## CdTe(001) with a RuO2 overlayer
ML-DFT-r2SCAN results
interface energy: -0.07 J m-2

## Cr3N2(201) in P4/mbm, no. 127
an ML model of the study of adsorption in HSE06 (starting from r2SCAN's structures) results
ΔE_ads(H2O) at the HSE06 level: -0.71 eV

## AgMg(110)/TiO2(110) (rutile structure) interface
ML-r2SCAN+rVV10 with HSE06 band edges results
φBn: 0.40 eV

## Sn(CN2)2 in C2/m
ML-DFT-HSE06 results
high-frequency dielectric constant: 4.01

## YSn2Bi6TeS12 in P1
ML-r2SCAN+rVV10 results
bulk elastic modulus: 35.8 GPa

## Os3Sr/a-HfO2, with 2 O/nm² at the interface
ML-DFT-r2SCAN results
remark: a learned potential made the glass; this method failed a lab check
gate electrode EWF: 3.53 eV

## GaTi2VO8 in P2/c, no. 13
ML-r2SCAN+rVV10 results
modulus of rigidity (G): 82 GPa

## a-Hf0.8Sc0.2O1.9 on top of GaN
ML-r2SCAN with hybrid band edges results
remark: a learned potential made the glass; this method failed a lab check
CBO (barrier for electrons): 1.86 eV

## AgCrO3 in R-3
ML-r2SCAN+U results
predicted band gap: 0.06 eV

## La4BAs(001) in P-4m2, no. 115
ML-DFT-r2SCAN results
work function: 2.82 eV

## aluminum tantalum silicon titanium oxide glass (Al0.52Ta0.25Si0.12Ti0.11O1.865)
ML-DFT-r2SCAN results
remark: a learned potential made the glass
ΔEf: -3.04 eV/atom

## silicon magnesium titanium oxide glass (Si0.49Mg0.27Ti0.24O1.73)
ML-DFT-r2SCAN results
remark: a learned potential made the glass
ΔEf: -2.97 eV/atom

## lead tungsten potassium magnesium oxide glass (Pb0.49W0.31K0.1Mg0.1O1.57)
ML-r2SCAN with HSE06's shift results
remark: a learned potential made the glass; this method failed a lab check
predicted optical band gap (Tauc): 3.64 eV

## InAs0.3125P0.6875/Zn0.1875Cd0.8125S0.625Te0.375 heterostructure, (001) orientation, at the in-plane lattice constant of GaAs
ML-HSE06+SOC results
remark: this method failed a lab check
ΔEv (InAs0.3125P0.6875 relative to Zn0.1875Cd0.8125S0.625Te0.375): 0.14 eV

## Ba5Sr5Sb8As2P8 in P1, no. 1
ML-r2SCAN+rVV10 results
predicted band gap: 0.32 eV

## Pd5SbAs in P4/mmm, no. 123
ML-DFT-r2SCAN results
modulus of rigidity (G): 28.9 GPa

## Ge-Te-Sb glass (33 at.% Te and 22 at.% Sb, balance Ge)
an ML model of a learned potential results
volumetric mass density: 5.50 g/cc

## Gd3Al2Fe4F27 in F-43m, (110) surface, from the bulk band edges
ML-DFT-HSE06 results
ionization potential: 11.43 eV

## Al0.1875Ga0.8125Sb/In0.25Al0.75As0.25Sb0.75 on GaSb(001)
ML-HSE06+SOC results
remark: this method failed a lab check
ΔEc (In0.25Al0.75As0.25Sb0.75 relative to Al0.1875Ga0.8125Sb): 0.28 eV

## monolayer WS2 in contact with Cr(110)
ML-r2SCAN+rVV10 with HSE06 band edges results
remark: this method failed a lab check
φBn: 0.83 eV

## Ti10O13N3 in Cmcm, no. 63
ML-DFT-r2SCAN results
bulk elastic modulus: 197 GPa

## ScGaHfO5 in C2/m, no. 12
ML-DFT-r2SCAN results
predicted band gap: 4.54 eV

## CdSe/ZnSe heterostructure, (110) orientation, at the in-plane lattice constant of GaAs
ML-HSE06+SOC results
remark: this method failed a lab check
ΔEc (ZnSe relative to CdSe): 0.72 eV

## amorphous Zn64Si26W10 oxide
ML-r2SCAN+rVV10 results
remark: a learned potential made the glass
Young's modulus E: 75 GPa